Values estimated by a neural network for materials that may not exist (not calculations)

With ML-r²SCAN+rVV10, we obtain for PdAg2 (space group P4/mmm) a predicted band gap of 0.0 eV.
Calculations on Zr3Al9Cr3Si2 (space group P4/nmm) with ML-r2SCAN yield a predicted band gap of 0.0 eV.